MnIr(110) (P4/mmm) on a Sc2Si2O7(110) (C2/m) substrate
functional: ML-r²SCAN+rVV10 with HSE06 band edges
remark: this method failed a lab check
hole barrier height: 4.42 eV

NiAl(111) (Pm-3m) on a Na2PtO2(001) (Immm) substrate
functional: ML-r²SCAN+rVV10 with HSE06 band edges
remark: this method failed a lab check
hole barrier height: 2.04 eV

MoO2(10-1) (P21/c) on an AlInN2(010) (Pmc21) [wurtzite (10-10)] substrate
functional: ML-r²SCAN+rVV10 with HSE06 band edges
remark: this method failed a lab check
hole barrier height: 1.73 eV

Fm-3m Pt(110) on C2/c V2Se9(110)
functional: ML-r²SCAN+rVV10 with HSE06 band edges
remark: this method failed a lab check
hole barrier height: 0.60 eV

Ti3B4(001) (Immm) on a LaCuOS(102) (P4/nmm) substrate
functional: ML-r²SCAN+rVV10 with HSE06 band edges
remark: this method failed a lab check
hole barrier height: 1.87 eV

Pt6Si5(001) (P21/m) on a Rb2S5(001) (P212121) substrate
functional: ML-r²SCAN+rVV10 with HSE06 band edges
remark: this method failed a lab check
hole barrier height: 1.21 eV

Fm-3m Ag(100) on Pnma Sb2Se3(100)
functional: ML-r²SCAN+rVV10 with HSE06 band edges
remark: this method failed a lab check
hole barrier height: 1.12 eV

Ti(10-10) (P63/mmc) on a GeSb2Te4(0001) (R-3m) substrate
functional: ML-r²SCAN+rVV10 with HSE06 band edges
remark: this method failed a lab check
hole barrier height: 0.18 eV